About these data: all values are estimated by a machine-learned model of the named method and are neither calculated nor measured. Some random noise has been added.

Result for interstitial carbon adjacent to germanium-site platinum in zincblende SiGe (atomically ordered alloy), surrogate HSE06 level, Eb (isolated defects minus complex) for neutral pair from neutral constituents: about 1.1 eV.
Turning to a substitutional cadmium impurity adjacent to a substitutional carbon impurity in diamond cubic Si (Fd-3m), the surrogate HSE06 binding energy (positive if they attract) (between neutral defects) amounts to 1.12 eV.
The value we adopt for the surrogate r²SCAN interfacial work of separation of W(110) bonded to Y2SiO5(-111) (X2 oxyorthosilicate type) with Cr impurities at 1.1e15 cm⁻² in between (remark: not checked against measurements) is 1.9 J m-2.
The surrogate r²SCAN number for the relaxed separation energy per unit area of Ni(111) on HfSiO4(100) (zircon type) with Cl at 1/2 monolayer coverage where the two meet (remark: not checked against measurements) is 0.1 J m-2.
The table lists the surrogate r²SCAN segregation energy (best interface site versus semiconductor bulk, negative values favour pile-up) for Sn at a site normally held by Ge at the interface of Ge(001) with an overlayer of La5Si3 (relaxed from COD 1531377) (remark: an idealized interface) as -0.2 eV.
For the Au–B complex (Au_Ge–B_Si) in zinc-blende Si₀.₅Ge₀.₅ (alloy in an ordered configuration), surrogate HSE06 gives the binding energy (positive if they attract) (between neutral defects) as 0.1 eV.
What does surrogate HSE06 give for the neutral binding energy (referenced to the two isolated neutral defects, positive if pairing is favoured) of ML MoSe2 containing Ti substituting for Mo and an extra Fe atom on the monolayer as nearest neighbours? 2.2 eV.
